| Crystal | Symmetry | Case | Method | Remark | Result |
|---|---|---|---|---|---|
| cubic C(110) on a CaF₂(110) substrate | - | - | ML-r2SCAN+rVV10 with HSE06 band edges | - | valence band offset ΔE_v (positive if lower in the substrate) 2.3 eV |
| P₁₈H₁₈ClFePd | #2 | - | ML-HSE06 | - | estimated band gap 2.1 eV |
| (320) Hf₃BN₅ surface | #55 | - | ML-r2SCAN | - | surface energy 1.3 J m-2 |
| In₃Ga₅O₁₂ | #230 | - | ML-r2SCAN | without LO-TO splitting | ω_max(Γ) 785 cm^-1 |
| amorphous 72SiO₂-21ZrO₂-7WO₃ (mol%) | - | - | ML-r2SCAN with HSE06's shift | a learned potential made the glass; this method failed a lab check | estimated Tauc bandgap E_g 5.2 eV |
| amorphous Co₆₄Fe₃₀B₆ | - | - | ML-r2SCAN | a learned potential made the glass; the modulus is about 15% above a fully relaxed glass's | Young's modulus (Y) 158 GPa |
| ZnS₀.₆₈₇₅Te₀.₃₁₂₅/Al₀.₁₈₇₅Ga₀.₈₁₂₅As heterojunction grown on GaAs(110) | - | - | ML-HSE06 with spin–orbit coupling | this method failed a lab check | conduction band offset ΔE_c (positive if lower in the first layer) 0.1 eV |
| AgTePt₃Au₄ | #139 | - | ML-r2SCAN | - | B_0 149 GPa |
| Ni₂ZrO₅ | #63 | - | ML-r2SCAN+U | - | B_0 158 GPa |
| amorphous Ge₀.₇Al₀.₃O₁.₀₂₃N₀.₅₅₁ | - | - | ML-r2SCAN | a learned potential made the glass | per-atom formation energy -1.8 eV per atom |
| amorphous Mo₅₈W₄₂ | - | - | ML-r2SCAN | a learned potential made the glass; the modulus is about 15% above a fully relaxed glass's | Young's modulus (Y) 195 GPa |
| La₄MnZnCu₂Se₁₀ | #29 | - | ML-r2SCAN | - | hole eff. mass 2.1 m_0 |
| Na₂YTiSi₂RhO₁₀ | #9 | at 300 K | ML-r2SCAN | - | lattice contribution to thermal conductivity in the isotopically pure limit 2.5 W/(m·K) |
| amorphous Si₀.₅₉Mg₀.₃₆Y₀.₀₅O₁.₄₉₇N₀.₀₇₉ | - | - | ML-r2SCAN | a learned potential made the glass | estimated bandgap energy with band tails included 4.0 eV |
| chromic anhydride (CrO₃) | #11 | P-on-Cr substitution | ML-r2SCAN+rVV10 with HSE06 band edges | further charges may be stable | E(+/0) - E_VBM 1.3 eV |
| (10-14) CsNaCl₂ surface | #166 | - | ML-r2SCAN | - | E_vac − E_VBM 6.2 eV |
| Sr₆La₃Ga₂GeCo₆O₂₇ | #162 | - | ML-r2SCAN | - | E_form -2.3 eV per atom |
| TiPtSn(100) on a Si(100) substrate | - | - | ML-r2SCAN+rVV10 with HSE06 band edges | - | valence band offset ΔE_v (positive if lower in the substrate) 0.0 eV |
| Mo(100)/ZnGa₂O₄(100) interface | - | - | ML-r2SCAN+rVV10 | this method failed a lab check | interfacial work of separation 3.2 J m-2 |
| Ta(110) on TeO2(101) (paratellurite structure) | - | - | ML-r2SCAN+rVV10 with HSE06 band edges | - | Φ_Bn 1.7 eV |
| amorphous La54Nb19Ti17As10 oxide | - | - | ML-r2SCAN | a learned potential made the glass | ε_s 22 |
| AgNb4O5F | P4/mmm | - | ML-r2SCAN | - | modulus of rigidity (G) 89 GPa |
| Ni₃P₂ | #12 | - | ML-HSE06 | - | estimated band gap 0.0 eV |
| potassium lutetium double phosphate (K₃Lu(PO₄)₂) | #11 | Mn-on-K substitution | ML-r2SCAN with HSE06 band edges | further charges may be stable | E(0/-) - E_VBM 6.0 eV |
| Mg15AlSi15BAs24P8 | P1 | - | ML-r2SCAN | - | B_0 70 GPa |
| (11-20) Cs₉Li₃B₂₄O₄₀Br₄ surface | #160 | - | ML-r2SCAN | - | surface energy 0.7 J m-2 |
| zinc metavanadate (ZnV₂O₆) | #12 | neutral vacant Zn site, Zn-rich | ML-r2SCAN | - | formation energy E_f 6.4 eV |
| amorphous Al₀.₅₃Si₀.₄₇O₁.₁₇₇N₀.₃₇₂ | - | - | ML-HSE06 | a learned potential made the glass | estimated bandgap energy with band tails included 4.5 eV |
| BiGa2S4 | P4/nnc | F on S's site | ML-HSE06 | further charges may be stable | E(0/-) - E_VBM 2.3 eV |
| CeAlBO₅ | #14 | native Ce interstitial | ML-HSE06 | further charges may be stable | E(+/0) - E_VBM 3.4 eV |
| amorphous Hf62Ba23Ni15 oxide | - | - | ML-r2SCAN+rVV10 | a learned potential made the glass | Young's modulus (Y) 96 GPa |
| (010) MgSc₄ZrN₆ surface | #12 | from the bulk band edges | ML-r2SCAN | - | E_vac − E_VBM 3.7 eV |